Every entry in this file is a machine-learned estimate of what the listed functional would return, not a calculated or measured result. Some random noise has been added.

For the complex binding energy for neutral pair from neutral constituents (positive = bound) of bismuth on the oxygen site neighboring a boron interstitial in monoclinic gallium oxide, ML-predicted HSE06 yields about 0.10 eV.
Within the ML-predicted HSE06 approximation, the binding energy (positive if they attract) (between neutral defects) for a pair made of nickel substituting for copper and a nitrogen interstitial in red copper oxide (Pn-3m, cubic) takes the value about 1.7 eV.
Q: What is the ML-predicted HSE06 Eb (energy cost of separating the pair) for neutral defects for Ca on Si's site next to interstitial Fe in diamond cubic Si (Fd-3m)? A: about 2.2 eV.
The table lists the ML-predicted r2SCAN+rVV10 relaxed work of separation (cost per unit area of detaching the film, with the impurity on the more favourable face) for RuAl (110) in contact with rock salt-structured NaCl (110) across an interface containing sulfur impurities at 1.4e15 cm⁻² (remark: this method failed a lab check: a work of adhesion's change between two substrates) as about 0.5 J/m².
Method: ML-predicted HSE06; property: binding energy (neutral pair from neutral constituents, positive = bound); structure: F on Ge's site next to H on Si's site in zinc-blende SiGe (F-43m, an ordered alloy); value: 2.3 eV.
Here the relaxed interfacial work of separation for Ta (110) bonded to β-YF3-structured YF3 (111) with an amount of hydrogen equivalent to 0.88 ML in between (remark: not checked against measurements) is given by ML-predicted r²SCAN as about 0.14 J/m².
The segregation energy per atom (most stable interface position minus a position inside the semiconductor) for the Te_Si substitutional defect at the interface of Si (100) with an overlayer of Y5Sn3 (remark: an idealized interface), according to ML-predicted r²SCAN, is -2.8 eV.
With exchange and correlation described by ML-predicted r²SCAN, the relaxed work of separation (impurity left on the energetically preferred surface) for Cu (001) on litharge-structured SnO (001) with 8.7e14 silicon atoms per square centimetre trapped beneath the film (remark: not checked against measurements) is about 0.5 J/m².
Based on ML-predicted HSE06, the binding energy (positive if they attract) (between neutral defects) for the Nb_i–N_i complex in Si is estimated at 1.80 eV.
We consider substitutional carbon at the Co/Si (100) interface (remark: an idealized interface), for which the ML-predicted r²SCAN interfacial segregation energy is -0.45 eV.
